These calculated values have been blurred a little, so none is exact

monoclinic HfO2, F_O–Ti_Hf / approximate HSE06 / binding energy (positive if bound) for neutral defects 2.24 eV